# Approximate values from a learned model for known or invented materials (not calculations)

## AlPdF₇ (space group P2₁/c)
ML-HSE06 hybrid DFT results
electronic permittivity: 2.71

## Cu₂Sc₂O₅ (space group Pbam)
ML-PBEsol+U results
electronic permittivity: 6.43

## MgSr₂GeTe (space group P6₃/mmc)
ML-r2SCAN and r2SCAN+rVV10 results
electronic permittivity: 9.2

## InNaS₂ (space group Fd3̄m)
ML-HSE06, on the structure from r2SCAN+rVV10 results
electronic permittivity in HSE06: 5.34

## Nb₂SrMg₂O₈ (space group R3m)
ML-HSE06 hybrid DFT results
electronic permittivity: 3.64

## MgSrSbF (space group Pmma)
ML-HSE06 hybrid DFT results
electronic permittivity: 6.26

## Cr₃GaMg₂S₈ (space group R3̄m)
ML-HSE06 hybrid DFT results
electronic permittivity: 6.46

## Ca₃Sn₂FeC₆O₁₈ (space group P1̄)
ML-HSE06 hybrid DFT results
electronic permittivity: 3.02

## ordered Hf₀.₅Ti₀.₅CO₄ (space group P4₁2₁2)
ML-r2SCAN meta-GGA results
electronic permittivity by r2SCAN: 3.76

## PtAs₂O₅ (space group C2/c)
ML-HSE06 hybrid DFT results
electronic permittivity: 4.00

## HgTl₂I₄ (space group P4̄2m)
ML-HSE06 hybrid DFT results
electronic permittivity: 5.52

## Hf₂WO₁₂P₂ (space group Pbcn)
ML-HSE06 hybrid DFT results
electronic permittivity: 2.77

## MgV₂O₈H₄ (space group C2)
ML-PBE0 results
electronic permittivity: 2.90

## Ba2Zn(BO3)2 (space group Ccce)
ML-r2SCAN0 results
electronic permittivity: 2.97

## Ca4ZnO5 (space group I4)
ML-HSE06 hybrid DFT results
electronic permittivity: 3.56

## NiNaPO₄ (space group P2₁/c)
ML-HSE06 hybrid DFT results
electronic permittivity: 2.72